Estimated by a model fitted to DFT

compound & symmetry & case & functional & remark & result \\
\hline
HfZrO$_4$ & No. 7 & $\mathrm{V_{Hf}}$-$\mathrm{As_{Zr}}$, chemically ordered alloy & ML-predicted HSE06 & shallow levels aren't counted & charge-state transition level (5-/7-) referenced to the VBM 5.27 eV \\
baddeleyite-type HfO$_2$ & - & $\mathrm{Na_{i}}$-$\mathrm{B_{Hf}}$ & ML-HSE06 & shallow levels aren't counted & charge-state transition level (2+/+) referenced to the VBM 0.36 eV \\
wurtzite ZnO & P63mc & Se on O's site next to a vacancy of O & ML-predicted HSE06 & shallow levels aren't counted & charge-state transition level (2+/0) referenced to the VBM 1.63 eV \\
4H-SiC & No. 186 & $\mathrm{C_{i}}$-$\mathrm{Re_{Si}}$ & ML-estimated HSE06 & shallow levels aren't counted & charge-state transition level (+/0) referenced to the VBM 1.5 eV \\